Surrogate-model predictions

Q: What does surrogate HSE06 give for the W_Si-Cr_i pair in 4H-SiC (P63mc) (remark: shallow levels aren't counted)?
A: The ε(+2/+1) − E_V is 1.3 eV.

Q: What does ML-HSE06 give for Li on Hf's site next to a vacancy of Hf in monoclinic HfO2 (remark: shallow levels aren't counted)?
A: The transition level below conduction band (0/-1) is 4.62 eV.

Task: estimate the ML-estimated HSE06 result for interstitial Mn paired with the Ba-on-Si substitution at nearest-neighbour distance in silicon.
Answer: reaction energy gain for Ba_Si(0) + Mn_i(+1) → Ba_Si–Mn_i(+1) 1.5 eV

Task: estimate the estimated HSE06 result for Ga in place of one Al atom paired with N on the O site in α-Al2O3 (remark: shallow levels aren't counted).
Answer: E(+3/+1) − E_VBM 1.05 eV

Task: estimate the ML-HSE06 result for Sb on the In sublattice paired with the As-on-O substitution at nearest-neighbour distance in bixbyite In2O3 (remark: shallow levels aren't counted).
Answer: E_C − ε(+5/+3) 1.6 eV

Q: What does ML-predicted HSE06 give for the nearest-neighbour configuration of a single Te atom replacing N and substitutional Mn on the Ga site in wurtzite GaN?
A: The binding energy of the complex formed via Mn_Ga(+1) + Te_N(+1) → Mn_Ga–Te_N(+2) is 0.62 eV.